Hg$_x$Cd$_{1-x}$S (x = 0.375)/Hg$_{0.0625}$Cd$_{0.375}$Mg$_{0.5625}$S heterostructure, (001) orientation, at the in-plane lattice constant of InP / ML-HSE06 with spin–orbit coupling (remark: this method failed a lab check) / electron barrier from the first layer into the second: 1.0 eV
InAs$_{1-x}$Sb$_x$ (x = 0.5)/Al$_x$Ga$_{1-x}$Sb (x = 0.5) heterostructure, (001) orientation, at the in-plane lattice constant of In$_{0.6875}$Ga$_{0.3125}$As / ML-HSE06 with spin–orbit coupling (remark: this method failed a lab check) / electron barrier from the first layer into the second: 0.9 eV
In$_x$Al$_{1-x}$As (x = 0.5)/In$_{0.125}$Al$_{0.4375}$Ga$_{0.4375}$Sb heterostructure, (001) orientation, at the in-plane lattice constant of InP / ML-HSE06 with spin–orbit coupling (remark: this method failed a lab check) / electron barrier from the first layer into the second: 0.4 eV
AlAs0.9375P0.0625/Al0.25Ga0.75As0.1875P0.8125 on AlP(110) / ML-HSE06 with spin–orbit coupling (remark: this method failed a lab check) / electron barrier from the first layer into the second: 0.5 eV